These calculated values have been blurred a little, so none is exact

{"compound": "monoclinic HfO2", "system": "silicon–scandium defect pair (Si_Hf–Sc_Hf)", "method": "approximate HSE06", "pairing energy (positive = bound) for neutral defects [eV]": 0.45}